Estimated by a model fitted to DFT

surrogate r2SCAN+rVV10 predicts that cubic CaTe(100)/tetragonal LaCuOS(001) has a work of separation per unit area of 0.89 J/m².
surrogate r2SCAN+rVV10 predicts that cubic TmAu(110)/cubic PbTiO3(110) (remark: this method failed a lab check: work of separation) has a work of separation per unit area of 2.34 J/m².
surrogate r2SCAN+rVV10 predicts that cubic TaN(100)/orthorhombic Te2SO7(010) (remark: this method failed a lab check: work of separation) has a work of separation per unit area of 0.97 J/m².
surrogate r2SCAN+rVV10 predicts that Pm-3m CoGa(110) on Im-3m W(111) has a work of separation per unit area of 4.08 J/m².
surrogate r2SCAN+rVV10 gives the Al2O3(100) (β-gallia type)–Cr(110) interface (remark: this method failed a lab check: a work of adhesion's change between two substrates) an interface separation energy of 0.8 J/m².
surrogate r2SCAN+rVV10 predicts that tetragonal TiH2(112)/α-MoGe2(001) has a work of separation per unit area of 2.51 J/m².
surrogate r2SCAN+rVV10 predicts that cubic Pd3Sn(100)/monoclinic MoO2(010) has a work of separation per unit area of 1.38 J/m².
surrogate r2SCAN+rVV10 gives hexagonal ZrNi3(10-10)/cubic Ca(111) a work of separation per unit area of 2.59 J/m².
surrogate r2SCAN+rVV10 gives P6/mmm LaZn5(10-10) on P4/mmm MnPt(110) a work of separation per unit area of 3.15 J/m².
surrogate r2SCAN+rVV10 gives hexagonal Ru2B3(10-10)/hexagonal PdTe(10-10) a work of separation per unit area of 1.82 J/m².
surrogate r2SCAN+rVV10 gives tetragonal CrO2(101)/SiC(110) [F-43m] (remark: this method failed a lab check: work of separation) a work of separation per unit area of 3.87 J/m².
surrogate r2SCAN+rVV10 gives marcasite-type CuSe2(010)/cubic TaC(100) a work of separation per unit area of 1.14 J/m².
surrogate r2SCAN+rVV10 gives rhombohedral GaF3(11-20)/hexagonal MoTe2(0001) a work of separation per unit area of 0.33 J/m².
surrogate r2SCAN+rVV10 predicts that tetragonal TaMoN(001)/tetragonal BaS3(001) (remark: this method failed a lab check: work of separation) has a work of separation per unit area of 1.01 J/m².
surrogate r2SCAN+rVV10 predicts that cubic LaSn3(111)/orthorhombic InI(010) (remark: this method failed a lab check: work of separation) has a work of separation per unit area of 0.55 J/m².
surrogate r2SCAN+rVV10 predicts that L21 Co2FeAl(111)/tetragonal Nb3B2(111) has a work of separation per unit area of 4.66 J/m².
surrogate r2SCAN+rVV10 gives Pm-3m YbPd(111) on P6/mmm LaCu2(0001) a work of separation per unit area of 2.81 J/m².
surrogate r2SCAN+rVV10 predicts that tetragonal Ba2TiSi2O8(100)/orthorhombic GeS(100) has a work of separation per unit area of 0.53 J/m².
surrogate r2SCAN+rVV10 predicts that monoclinic MoO2(100)/bcc Mo(110) has a work of separation per unit area of 2.62 J/m².
surrogate r2SCAN+rVV10 predicts that tetragonal TiGa3(101)/trirutile ZnSb2O6(100) (remark: this method failed a lab check: work of separation) has a work of separation per unit area of 3.02 J/m².
surrogate r2SCAN+rVV10 gives rhombohedral NaYS2(0001)/trigonal CaMg2Bi2(0001) a work of separation per unit area of 0.52 J/m².
surrogate r2SCAN+rVV10 gives tetragonal CaMoO4(001)/orthorhombic Bi2SiO5(100) a work of separation per unit area of 1.21 J/m².
surrogate r2SCAN+rVV10 gives pyrite-type CuS2(110)/orthorhombic PbZrO3(100) (remark: this method failed a lab check: work of separation) a work of separation per unit area of 0.53 J/m².
surrogate r2SCAN+rVV10 predicts that tetragonal WO3(001)/tetragonal Cu2CdSnS4(001) has a work of separation per unit area of 0.43 J/m².
surrogate r2SCAN+rVV10 predicts that tetragonal Pd4Se(100)/tetragonal AgAlS2(103) (remark: this method failed a lab check: work of separation) has a work of separation per unit area of 2.02 J/m².
surrogate r2SCAN+rVV10 predicts that Cmcm Pd3Te2(010) on I41/amd ScVO4(100) (remark: this method failed a lab check: work of separation) has a work of separation per unit area of 0.6 J/m².
surrogate r2SCAN+rVV10 gives 413 MAX phase AlTi4N3(0001)/rhombohedral MgTiO3(0001) (remark: this method failed a lab check: work of separation) a work of separation per unit area of 3 J/m².
surrogate r2SCAN+rVV10 gives P42/mnm FeGa3(001) on P4/nmm LaCuOS(001) a work of separation per unit area of 1.98 J/m².
surrogate r2SCAN+rVV10 predicts that R-3m Bi(0001) on P42/nmc Nb4O5(101) has a work of separation per unit area of 1.1 J/m².
surrogate r2SCAN+rVV10 predicts that I4/m Nb5Te4(110) on Pca21 ZrO2(100) (remark: this method failed a lab check: work of separation) has a work of separation per unit area of 1.07 J/m².
surrogate r2SCAN+rVV10 predicts that orthorhombic CuTe(001)/hexagonal Ho(0001) has a work of separation per unit area of 1.92 J/m².
surrogate r2SCAN+rVV10 predicts that trigonal Co2AlSi2(11-20)/tetragonal TaTe4(100) has a work of separation per unit area of 0.97 J/m².